β-Ga₂O₃(2̄01)–Lu₃Si₅ interface | ML-r2SCAN | interfacial energy γ: -4.18 J/m^2